Estimated by a model fitted to DFT

- TaN(101̄0) (P6̄2m) grown on tetragonal Ba₂CaWO₆(101): ML-estimated r2SCAN+rVV10 (remark: this method failed a lab check: work of separation) work of separation 2.82 J m-2
- Fm-3m Ca(110) on Fm-3m La(111): ML-estimated r2SCAN+rVV10 work of separation 1.2 J m-2
- rhombohedral NaTmS₂(0001) grown on tetragonal Sr₂TiO₄(001): ML-estimated r2SCAN+rVV10 work of separation 0.65 J m-2
- tetragonal MoSi₂(001) grown on C49 ZrSi₂(010): ML-estimated r2SCAN+rVV10 work of separation 3.45 J m-2
- cubic pyrochlore Ca₂Nb₂O₇(110) grown on monoclinic HfSe₃(101̄): ML-estimated r2SCAN+rVV10 work of separation 0.68 J m-2
- rhombohedral Y₂C(0001) grown on rhombohedral RbErS₂(101̄4): ML-estimated r2SCAN+rVV10 (remark: this method failed a lab check: work of separation) work of separation 1.16 J m-2
- face-centered cubic Rh(110) grown on rhombohedral LaAlO₃(112̄0): ML-estimated r2SCAN+rVV10 (remark: this method failed a lab check: work of separation) work of separation 1.8 J m-2
- face-centered cubic Pt(110) grown on NaCl-type ErAs(100): ML-estimated r2SCAN+rVV10 work of separation 3.38 J m-2
- Pnnm CuSe2(101) on P-6m2 ZrTe(10-10): ML-estimated r2SCAN+rVV10 work of separation 0.34 J m-2
- Ca(001) coating on WSi₂(001): ML-estimated r2SCAN+rVV10 (remark: this method has passed no lab check, and failed one on pairs that react) work of separation 2.63 J m-2
- orthorhombic LaRh(010) grown on tetragonal TaO₂(100): ML-estimated r2SCAN+rVV10 work of separation 1.37 J m-2
- tetragonal Co₂B(211) grown on β-MoTe₂(001): ML-estimated r2SCAN+rVV10 work of separation 1.39 J m-2